A fitted model's guesses for possibly hypothetical materials.

ML-r2SCAN gives Ag2CaSiSe4 (space group I-4, tetragonal) a high-frequency dielectric constant of 6.05.

ML-r2SCAN gives NaLiAs2Mo2O12 (space group P1) a r2SCAN high-frequency relative permittivity of 4.08.

ML-r2SCAN predicts that the silver bismuth indium sulfide AgBiIn4S8 (space group R3m, rhombohedral) has a r2SCAN high-frequency relative permittivity of 7.92.

ML-HSE06 predicts that the calcium lead sulfide Ca2PbS4 (space group Pnma, orthorhombic) has a high-frequency dielectric constant of 4.74.

ML-r²SCAN+U and HSE06 predicts that the lithium chromium oxide Li2CrO2 (space group Immm, orthorhombic) has a high-frequency dielectric constant of 3.68.

ML-r2SCAN gives the platinum oxide Pt12O23 (space group P1, triclinic) a r2SCAN high-frequency relative permittivity of 11.4.

ML-r2SCAN predicts that K3HfV3GeO13 (space group P2_1/c, monoclinic) has a r2SCAN high-frequency relative permittivity of 3.22.

ML-HSE06 predicts that the strontium molybdenum oxide SrMo5O8 (space group C2/m, monoclinic) has a high-frequency dielectric constant of 9.3.

ML-r²SCAN and r²SCAN+rVV10 predicts that Cs7TaP4 (space group Pmn21) has a high-frequency dielectric constant of 5.34.

ML-HSE06 gives GaCrAsO6 (space group P4_2nm, tetragonal) a high-frequency dielectric constant of 5.69.

ML-r2SCAN gives ThHf2O6 (space group P21/c) a high-frequency dielectric constant of 4.51.

ML-r²SCANh predicts that SbZn2GaTe4 (space group I-42m) has a high-frequency dielectric constant of 9.8.

ML-HSE06 gives Mg2WO4(TeO3) (space group P21) a high-frequency dielectric constant of 3.19.

ML-HSE06 predicts that FeSiMoO6 (space group P4_2nm, tetragonal) has a high-frequency dielectric constant of 5.79.

ML-r2SCAN predicts that the strontium palladium molybdenum oxide SrPdMoO6 (space group P312, trigonal) has a high-frequency dielectric constant of 5.67.

ML-r²SCAN and r²SCAN+rVV10 gives NaCaAs (space group P-62m) a high-frequency dielectric constant of 7.44.